ML-r²SCAN with HSE06 band edges predicts that the gallium nitride (10-10)–RhPb interface (remark: this method failed a lab check) has an Ec − EF at the interface of 1.5 eV.
ML-r²SCAN with HSE06 band edges predicts that the 3C-SiC(110)–Zr2Pd interface (remark: this method failed a lab check) has an Ec − EF at the interface of 0.4 eV.